Machine-learning estimates, not calculations

Formula & Symmetry & Case & Functional & Remark & Result \\
\hline
monoclinic hafnium dioxide & No. 14 & sodium-lanthanum pair (Na_Hf–La_Hf) & ML-estimated HSE06 & shallow levels aren't counted & (2−/4−) level relative to the valence band maximum 2.14 eV \\
C-type scandium(III) oxide & - & carbon-iron pair (C_i–Fe_Sc) & ML-predicted HSE06 & - & binding energy of the complex for Fe_Sc^{0} + C_i^{0} ⇌ (Fe_Sc-C_i)^{0} (positive means attraction) 1.52 eV \\
HfSiO4 (hafnium(IV) silicate) & No. 141 & tantalum-strontium pair (Ta_Hf–Sr_Si) & surrogate HSE06 & - & binding energy of the complex for Sr_Si^{2-} + Ta_Hf^{0} ⇌ (Sr_Si-Ta_Hf)^{2-} (positive means attraction) 0.48 eV \\
alpha-quartz silicon(IV) oxide & No. 154 & potassium-hydrogen pair (K_i–H_i) & surrogate HSE06 & - & binding energy of the complex for H_i^{+} + K_i^{+} ⇌ (H_i-K_i)^{2+} (positive means attraction) -0.99 eV \\
β-trisilicon tetranitride & No. 176 & tin-calcium pair (Sn_Si–Ca_Si) & ML-HSE06 & shallow levels aren't counted & (0/−) level relative to the valence band maximum 1.43 eV \\
rutile germanium oxide & - & nickel-carbon pair (Ni_i–C_O) & ML-estimated HSE06 & - & binding energy of the complex for C_O^{2+} + Ni_i^{2+} ⇌ (C_O-Ni_i)^{4+} (positive means attraction) -0.17 eV \\
α-aluminium oxide & No. 167 & phosphorus-magnesium pair (P_O–Mg_Al) & estimated HSE06 & - & binding energy of the complex for Mg_Al^{-} + P_O^{3+} ⇌ (Mg_Al-P_O)^{2+} (positive means attraction) 1.81 eV \\
diamond cubic elemental silicon & No. 227 & copper-cobalt pair (Cu_i–Co_i) & ML-estimated HSE06 & - & binding energy of the complex for Co_i^{+} + Cu_i^{+} ⇌ (Co_i-Cu_i)^{2+} (positive means attraction) -0.18 eV \\
HfZrO4 (hafnium zirconate) & No. 7 & lanthanum-boron pair (La_Hf–B_Zr), ordered alloy phase & surrogate HSE06 & - & binding energy of the complex for B_Zr^{+} + La_Hf^{+} ⇌ (B_Zr-La_Hf)^{2+} (positive means attraction) 1.63 eV \\
hexagonal lanthanum(III) oxide & - & Mg_i diffusion, charge state 0 & ML-estimated r2SCAN & - & migration barrier 0.97 eV \\
wurtzite beryllium monoxide & - & scandium-molybdenum pair (Sc_Be–Mo_Be) & ML-estimated HSE06 & - & binding energy of the complex for Mo_Be^{-} + Sc_Be^{+} ⇌ (Mo_Be-Sc_Be)^{0} (positive means attraction) 1.65 eV \\
ZB indium monophosphide & - & cobalt-boron pair (Co_i–B_In) & surrogate HSE06 & shallow levels aren't counted & (2+/+) level relative to the valence band maximum 0.38 eV \\
tetragonal tin(II) oxide & - & sodium-molybdenum pair (Na_i–Mo_Sn) & ML-HSE06 & - & binding energy of the complex for Mo_Sn^{2+} + Na_i^{+} ⇌ (Mo_Sn-Na_i)^{3+} (positive means attraction) -0.41 eV \\
monoclinic ZrO2 & P21/c & Re on Zr's site next to Sr on Zr's site & estimated HSE06 & shallow levels aren't counted & (2−/3−) level relative to the valence band maximum 5.12 eV \\
cubic yttrium(III) oxide & - & silicon-selenium pair (Si_Y–Se_O) & ML-predicted HSE06 & - & binding energy of the complex for n-type limit, E_F = E_c (positive means attraction) 1.31 eV \\
2H-molybdenum(IV) sulfide & - & lithium-lanthanum pair (Li_Mo–La_Mo) & ML-HSE06 & - & binding energy of the complex for La_Mo^{-} + Li_Mo^{2-} ⇌ (La_Mo-Li_Mo)^{3-} (positive means attraction) 0.3 eV \\
wurtzite gallium mononitride & - & copper-vacancy pair (Cu_i–v_N) & ML-predicted HSE06 & - & binding energy of the complex for neutral pair from neutral constituents (positive means attraction) 2.31 eV \\
C & Fd-3m & Te on C's site next to a vacancy of C & ML-HSE06 & - & binding energy of the complex for Te_C^{2+} + v_C^{-} ⇌ (Te_C-v_C)^{+} (positive means attraction) 9.45 eV \\
germanium-I & - & antimony-potassium pair (Sb_Ge–K_Ge) & ML-predicted HSE06 & - & binding energy of the complex for neutral pair from neutral constituents (positive means attraction) 1.19 eV \\
4H-carborundum & - & tin-silicon pair (Sn_C–Si_C) & ML-HSE06 & - & binding energy of the complex for neutral pair from neutral constituents (positive means attraction) -0.16 eV \\
fluorite calcium difluoride & - & vacancy-molybdenum pair (v_F–Mo_Ca) & ML-HSE06 & shallow levels aren't counted & (0/−) level relative to the valence band maximum 7.9 eV \\
rutile (titanium(IV) oxide) & - & silicon-lanthanum pair (Si_Ti–La_Ti) & ML-predicted HSE06 & shallow levels aren't counted & (+/0) level relative to the valence band maximum 0.54 eV \\
β-Ga2O3 & C2/m & Te on O's site next to Zr on Ga's site & ML-predicted HSE06 & - & binding energy of the complex for Te_O^{2+} + Zr_Ga^{+} ⇌ (Te_O-Zr_Ga)^{3+} (positive means attraction) -0.76 eV \\
zircon (ZrSiO4) & - & tungsten-selenium pair (W_Zr–Se_O) & ML-estimated HSE06 & shallow levels aren't counted & (3+/2+) level relative to the valence band maximum 0.56 eV \\
sinoite (disilicon dinitride oxide) & - & vacancy-tungsten pair (v_N–W_Si) & ML-predicted HSE06 & - & binding energy of the complex for W_Si^{0} + v_N^{0} ⇌ (W_Si-v_N)^{0} (positive means attraction) 2.87 eV \\
wurtzite AlN & P63mc & vacancy of N next to interstitial Li & ML-estimated HSE06 & - & binding energy of the complex for neutral pair from neutral constituents (positive means attraction) 2.94 eV \\